Estimates for ideal, clean interfaces

formula, method, remark, work of separation W_sep [J/m^2]
CoAl (110)–HfN (110) interface, ML-predicted r2SCAN+rVV10, "this method has passed no lab check, and failed one on pairs that react", 3.45
SnS2 (0001) [P-3m1] covered by MoO2 (010) [P2_1/c], ML-predicted r2SCAN+rVV10, this method failed a lab check: work of separation, 0.17